Q: What does ML-r²SCAN give for Bi2Au2TiMg (space group I-42d)?
A: The bare plasma frequency ωpl is 1.01 eV.

Task: estimate the ML-HSE06 result for rubidium cyanate (space group Pbcm).
Answer: electronic contribution to the dielectric constant 2.27